Output of a DFT surrogate for known or invented materials:

crystal  symmetry  method  result
InF₃ (210) surface  Pnma  ML-r2SCAN  estimated band gap at the surface 3.47 eV
Mg₈Al₃Sn₂  Pmmm  ML-r2SCAN  lowest plasmon energy ħω_pl 12.4 eV